None of the values below was calculated or measured; each is a machine-learned estimate of what the named method would yield. Some random noise has been added.

The incremental interstitial binding energy obtained with ML-HSE06 for interstitial O added to a vacant site bordered by two Be in substitutional positions in Ge (Fd-3m) (remark: all defects neutral) is 2.3 eV.
Next is Ge (Fd-3m) containing a substitutional Au atom and C occupying one Ge site as nearest neighbours, where ML-HSE06 puts the binding energy (drop in energy from two distant neutral defects to one neutral pair) at 0.7 eV.
The ML-HSE06 prediction for the pair binding energy (energy of the isolated neutral defects minus that of the neutral pair) of a pair of adjacent defects in SiGe, ordered as zinc blende (the real alloy is random) comprising Ni on the Ge sublattice and Br occupying one Si site is about 2.03 eV.
With ML-HSE06, the incremental interstitial binding energy for Si (Fd-3m) containing a single Na interstitial attached to the vacancy-dopant cluster N2V (remark: all defects neutral) is 3.4 eV.
In ML-HSE06, the binding energy (energy released when two neutral defects form a neutral pair) associated with one H atom in an interstitial position and an extra Cu atom between lattice sites side by side in SiGe, ordered as zinc blende (the real alloy is random) is about 0.71 eV.
For Cr on the Si sublattice paired with one Ni atom in place of a host Ge atom at nearest-neighbour distance in SiGe, ordered as zinc blende (the real alloy is random), the binding energy (drop in energy from two distant neutral defects to one neutral pair) expected from ML-HSE06 is 0.6 eV.
Property: pair stabilization energy (energy saved by combining two neutral defects into a neutral complex); system: the 1NN complex of a single S interstitial with a substitutional P atom in Ge; ML-HSE06 value: about 0.8 eV.
The ML-HSE06 data give the binding energy (energy released when two neutral defects form a neutral pair) for a vacancy on the Ge sublattice immediately neighbouring a single Co atom replacing Si in SiGe, ordered as zinc blende (the real alloy is random) as about 2.2 eV.
In the ML-HSE06 description of a vacant site bordered by one Ge and one Te in substitutional positions in silicon, the full dissociation energy (cost of separating the cluster into a vacancy and individual dopants, all neutral) is about 3.5 eV.
The table lists the ML-HSE06 pairwise binding energy for the nearest-neighbour configuration of Sc substituting for Si and one Hf atom in place of a host Si atom in SiGe (F-43m) (remark: all defects neutral) as 0.1 eV.
Question: For interstitial Fe added to a vacancy whose nearest neighbours include one In in germanium (remark: all defects neutral), what is the interstitial trapping energy in ML-HSE06? Answer: about 2.40 eV.
